Machine-learning estimates, not calculations

- MoSi2(110) grown on GaP(111)B: ML-r2SCAN+rVV10 (remark: this method failed a lab check: work of separation) work of separation 1.81 J/m²
- P6/mmm YbSi2(10-11) on Pnnm FeAs2(001): ML-r2SCAN+rVV10 (remark: this method failed a lab check: work of separation) work of separation 2 J/m²
- Ca3WO6(010) grown on AlAs(110): ML-r2SCAN+rVV10 work of separation 1.86 J/m²
- SrTl(110) grown on WSi2(001): ML-r2SCAN+rVV10 work of separation 2.05 J/m²
- V(110) on top of InTaO4(−111) (wolframite type): ML-r2SCAN+rVV10 (remark: this method failed a lab check: a work of adhesion's change between two substrates) work of separation 3.05 J/m²
- TaSb2(10-1) grown on Te2SO7(110): ML-r2SCAN+rVV10 (remark: this method failed a lab check: work of separation) work of separation 0.44 J/m²
- TiAl(001) grown on SrS(100): ML-r2SCAN+rVV10 (remark: this method failed a lab check: work of separation) work of separation 1.19 J/m²
- Pbcn W2C(111) on Pmn21 Ag3AsS4(010): ML-r2SCAN+rVV10 (remark: this method failed a lab check: work of separation) work of separation 2.56 J/m²
- SrGa4(101) grown on GeSb2Te4(0001): ML-r2SCAN+rVV10 (remark: this method failed a lab check: work of separation) work of separation 0.83 J/m²
- I-4 ZnIn2Se4(100) on F-43m ZnSe(110): ML-r2SCAN+rVV10 work of separation 0.34 J/m²
- Au(111) on Ti5Si3(10−10) (Mn5Si3 structure): ML-r2SCAN+rVV10 (remark: this method has passed no lab check, and failed one on pairs that react) work of separation 2.97 J/m²
- MgSe2(110) grown on Cu3TaS4(110): ML-r2SCAN+rVV10 work of separation 0.79 J/m²
- NiS(11-20) grown on Si(100): ML-r2SCAN+rVV10 (remark: this method failed a lab check: work of separation) work of separation 1.69 J/m²
- Pbcn W2C(010) on I4/mmm Ba4Sb2O(101): ML-r2SCAN+rVV10 (remark: this method failed a lab check: work of separation) work of separation 1.82 J/m²
- SrRuO3(100) grown on BaNbO3(110): ML-r2SCAN+rVV10 work of separation 3.96 J/m²
- Ama2 Sr2GeSe4(010) on Cmcm CsCuO(100): ML-r2SCAN+rVV10 work of separation 0.67 J/m²
- Pa-3 PdAs2(100) on Pm-3m PrMg(100): ML-r2SCAN+rVV10 work of separation 2.84 J/m²
- TmIn3(110) grown on Pt2Ge3(100): ML-r2SCAN+rVV10 work of separation 2.52 J/m²
- Zr3Te(110) grown on PdGe(111): ML-r2SCAN+rVV10 work of separation 4.03 J/m²
- TaAs2(20-1) grown on HfC(100): ML-r2SCAN+rVV10 work of separation 1.36 J/m²
- P-421c Pd4S(100) on Pnma Ru4Si3(010): ML-r2SCAN+rVV10 work of separation 3.65 J/m²
- tetragonal HfO2(001) grown on NaLuS2(10-14): ML-r2SCAN+rVV10 work of separation 0.68 J/m²
- Ni3Si(110) grown on TiAl(110): ML-r2SCAN+rVV10 work of separation 4.41 J/m²
- PbSe(100) grown on monoclinic Ga2O3(100): ML-r2SCAN+rVV10 work of separation 0.42 J/m²